ML-r²SCAN+rVV10 gives a neutral Cd vacancy in Cd2Ga3P3Se2 (C2) (Cd-rich) an energy of formation of 2.84 eV.

ML-DFT-r2SCAN predicts that HfNb8Ge6C (Pnma) has a B_0 of 186 GPa.

ML-r²SCAN+rVV10 predicts that amorphous C76H18Si6 (2.959 g/cm3) (remark: a learned potential made the glass) has a modulus of elasticity in tension of 516 GPa.

an ML model of a dielectric-dependent hybrid+SOC predicts that the junction between β-(Al0.625Ga0.375)2O3 and β-Al0.5In0.5GaO3 on a (010) β-Al0.25Ga1.75O3 substrate (remark: this method failed a lab check) has a CBM of β-Al0.5In0.5GaO3 relative to β-Al1.25Ga0.75O3 of -1.47 eV.

ML-r²SCAN and r²SCAN+rVV10 gives Ba6Zr5S16 (I4/mmm) a static relative permittivity of 67.

an ML model of the study of adsorption in HSE06 (starting from r²SCAN's structures) gives the (311) facet of ScCo2Al (Fm-3m) a HSE06 adsorption energy of H of -1.11 eV.

ML-r²SCAN+rVV10 gives H10C7N3O7 (C2/m) an E_f of -0.60 eV/atom.

ML-r²SCAN and r²SCAN+rVV10 gives MnCl2 (Pnma) a static relative permittivity of 7.7.

ML-DFT-r2SCAN predicts that the BiTa/ZrO2 interface (remark: a learned potential made the glass; this method failed a lab check) has a WF_eff of 4.28 eV.

ML-DFT-r2SCAN gives Ni3CoCu2 (P-3m1) a predicted band gap E_g of 0.00 eV.

ML-DFT-r2SCAN gives Pb3S4 (P-1) a B_0 of 29.3 GPa.

ML-r²SCAN with HSE06 band edges predicts that a P atom occupying a Cr lattice site in CrTi23O48 (P1) (remark: further charges may be stable) has a (-/0) level relative to the valence band maximum of 2.58 eV.